Estimated by a model fitted to DFT

surrogate HSE06 run on ferroelectric orthorhombic HfO2, substitutional Sn on the Hf site paired with substitutional Mg on the Hf site finished: binding energy E_b (positive = bound) for (Mg_Hf-Sn_Hf)^{•} formed from Mg_Hf^{•} + Sn_Hf^{×} = 0.43 eV